Compound, Space group, Method, α (VB spin splitting) [eV Å]
RbKTl2O2, Cm, ML-r2SCAN + spin-orbit coupling, 0.1249
BaSrZnS3 (barium strontium zinc sulfide), Pnma, ML-r2SCAN + spin-orbit coupling, 0.0000
Mg3Ta6Se28S2, P-1, ML-r2SCAN + spin-orbit coupling, 0.0000
RhCa6As2I3, C2/m, ML-r2SCAN + spin-orbit coupling, 0.0000
C18H16Cl2N4Pd, P-1, ML-r2SCAN + spin-orbit coupling, 0.0000
Au2InGaTe4, Pccm, ML-r2SCAN + spin-orbit coupling, 0.0302
BV3O9, C2/c, ML-r2SCAN + spin-orbit coupling, 0.0000
Li8PdO6 (lithium palladium oxide), R-3, ML-r2SCAN + spin-orbit coupling, 0.0000
KLuZnF6 (potassium lutetium zinc fluoride), P21/m, ML-r2SCAN + spin-orbit coupling, 0.0000
Na2SHCl, P21/m, ML-r2SCAN + spin-orbit coupling, 0.0000
HgI3BrF10, Imma, ML-r2SCAN + spin-orbit coupling, 0.0000
Cs3HgZn2F9 (cesium mercury zinc fluoride), P-3m1, ML-r2SCAN + spin-orbit coupling, 0.0000
TiRb2OSe2, C2/m, ML-r2SCAN + spin-orbit coupling, 0.0000
Ag5BCl8, I-4, ML-r2SCAN + spin-orbit coupling, 0.1395
Cd5Te4Se, P3m1, ML-r2SCAN + spin-orbit coupling, 0.1253
Na2SbAsS4, Imma, ML-r2SCAN + spin-orbit coupling, 0.0000